Compound  Symmetry  Case  Method  Remark  Result
FeMg₃  #221  Vac_Fe (q = 0), Fe-rich  ML-r2SCAN meta-GGA  -  formation energy 0.40 eV
amorphous As6Se56Te38  -  -  ML-r2SCAN+rVV10  a learned potential made the glass  density 4.96 g/cm3
Ga(010) on HfO2(210) (polar orthorhombic hafnia structure)  -  -  ML-r2SCAN+rVV10 with HSE06 band edges  -  Schottky barrier Φn 2.37 eV
crystalline Cr3Hf on amorphous HfO2 with 7 O/nm² between them  -  -  ML-r2SCAN meta-GGA  a learned potential made the glass  rigid work of separation 3.23 J/m²